Q: What does ML-RPBE give for a tetragonal Si₈Ge(301) slab (I4/mmm)?
A: The O adsorption energy (RPBE) is -1.01 eV.

Q: What does ML-DFT (r2SCAN) give for the (10-12) surface of Hf2Ga3Co5Cu2 (P63mc)?
A: The *CH₃ adsorption energy ΔE from r2SCAN is -0.07 eV.

Task: estimate the ML-BEEF-vdW, on RPBE's structures result for a cubic Ti₃NiGa₂N(100) slab (Fd3̄m).
Answer: ΔE_ads of H* (DFT, BEEF-vdW) -0.88 eV

Task: estimate the ML-RPBE result for a cubic Er₄Ir₃Pt₉(211) slab (Pm3̄m).
Answer: *OH adsorption energy ΔE from RPBE -0.94 eV

Task: estimate the ML model of the study of adsorption in HSE06+D4 (starting from r²SCAN's structures) result for the (100) surface of Mg3CN (Pm-3m).
Answer: ΔE_ads of Cl (HSE06-D4) -2.20 eV

Task: estimate the ML model of the study of adsorption in HSE06+D4 (starting from r²SCAN+rVV10's structures) result for a rhombohedral Hf₂TaFeC₄(011̄14) slab (R3̄m).
Answer: adsorption energy E_ads of CO calculated using HSE06 with the D4 dispersion correction -1.66 eV

Q: What does an ML model of the study of adsorption in HSE06 (starting from r²SCAN's structures) give for the (11-2) surface of Rh2Pd13 (P-1)?
A: The ΔE_H* (HSE06) is -0.71 eV.

Task: estimate the ML-RPBE result for a rhombohedral Ta₄P₆Se₃(101̄1) slab (R3m).
Answer: H adsorption energy (RPBE) -0.25 eV

Task: estimate the ML model of the study of adsorption in HSE06+D4 (starting from r²SCAN's structures) result for a tetragonal HfZn₃(114) slab (I4/mmm).
Answer: ΔE_ads of Cl (HSE06-D4) -2.31 eV

Task: estimate the ML-RPBE result for a monoclinic Pd₂Sb(001) slab (C2/m).
Answer: N adsorption energy (RPBE) 1.98 eV

Task: estimate the ML-RPBE result for the (100) surface of Ba4Zr4C11 (Amm2).
Answer: Cl adsorption energy (RPBE) -2.62 eV

Q: What does ML-RPBE give for a monoclinic Ca₂NiAs₂(001) slab (C2/m)?
A: The *OOH adsorption energy ΔE from RPBE is 2.30 eV.

Task: estimate the ML model of the study of adsorption in HSE06+D4 (starting from r²SCAN's structures) result for a rhombohedral Mg₂Ti₃N₄(0001) slab (R3̄m).
Answer: adsorption energy E_ads of CO calculated using HSE06 with the D4 dispersion correction -1.07 eV

Q: What does ML-BEEF-vdW, on RPBE's structures give for a cubic Mn₂CoAl(100) slab (F4̄3m)?
A: The ΔE_ads of H* (DFT, BEEF-vdW) is -0.46 eV.

Q: What does an ML model of the study of adsorption in HSE06+D4 (starting from r²SCAN's structures) give for a triclinic LiLaW₂S₈(100) slab (P1̄)?
A: The adsorption energy E_ads of H₂O calculated using HSE06 with the D4 dispersion correction is -0.75 eV.

Task: estimate the ML model of the study of adsorption in HSE06 (starting from r²SCAN's structures) result for a cubic Ra₂GdNpO₆(111) slab (Fm3̄m).
Answer: H₂O adsorption energy (HSE06) -0.95 eV